Values estimated by a neural network:

ML-r2SCAN meta-GGA run on Ba2Ti5N8 (space group Pmn21), temperature: 300 finished: directionally averaged lattice thermal conductivity κl at room temperature for a monoisotopic composition (Peierls–Boltzmann equation, r2SCAN) = 4.5 W/m·K
ML-r2SCAN+rVV10 with HSE06 band edges run on Li2CdGeSe4 (space group I-42m), point defect Cd_Ge, under the most favorable growth conditions for the defect (remark: further charges may be stable) finished: defect formation energy at mid-gap = 1.70 eV
ML-r2SCAN on a learned potential's paths run on SrYbGa3Ru (space group R-3m), Yb vacancy migration, path: the easiest finished: barrier height for migration = 1.77 eV
ML-r2SCAN meta-GGA run on ZrSnO3 (space group R3m) finished: directionally averaged lattice thermal conductivity κl at room temperature for a monoisotopic composition (Peierls–Boltzmann equation, r2SCAN) = 5.5 W/m·K
ML-r2SCAN+rVV10 run on In6GaBi4 (space group P-6m2) finished: shear modulus = 7.1 GPa
ML-r2SCAN meta-GGA run on IrOsSbBiSeS (space group Pc), neutral Bi vacancy, Bi-rich finished: E_form = 2.89 eV
ML-r2SCAN+rVV10 with HSE06 band edges run on Cu3NbSe4 (110)/YPtSb (100) heterojunction finished: ΔEv (Cu3NbSe4 relative to YPtSb) = -1.64 eV
ML-RPBE run on AgAlSiTe4 (space group I-4), (100) surface plane finished: RPBE-calculated nitrogen adsorption energy ΔE_N* = 0.69 eV
ML-r2SCAN+rVV10 run on Tl2BaSnSe4 (space group P-421c), temperature: 300 finished: directionally averaged lattice thermal conductivity κl at room temperature for a monoisotopic composition (Peierls–Boltzmann equation, r2SCAN) = 0.36 W/m·K
ML-r2SCAN meta-GGA run on Sc2TiRe3Os2 (space group R-3m), (0001) surface plane finished: specific surface energy = 2.64 J/m²
ML-r2SCAN meta-GGA run on a-SiO2/a-HfO2 (oxide layer: 50% La + 50% Th) (remark: a learned potential made the glass; this method failed a lab check; the HfO2 is largely crystalline) finished: ΔVth = -0.515 V
an ML model of a dielectric-dependent hybrid with spin–orbit coupling run on SrGeO3/PbSnO3 on a (001) SrTiO3 substrate (remark: this method failed a lab check) finished: ΔEv (SrGeO3 relative to PbSnO3) = -0.50 eV